At the ML-r²SCAN + spin-orbit coupling level, CaAg2GeS4 (R-3, rhombohedral) shows a r2SCAN gap with the coupling of 1.5 eV.